crystal, space group, functional, magnitude of the conduction-band spin splitting [meV]
Ca4MgS5, I4/m, ML-r²SCAN + SOC, 0
AsO6SbZn, P-31c, ML-r²SCAN + SOC, 0
YBiV2O8, I-4m2, ML-r²SCAN + SOC, 76
BaCs3HO11Te3, C2/m, ML-r²SCAN + SOC, 0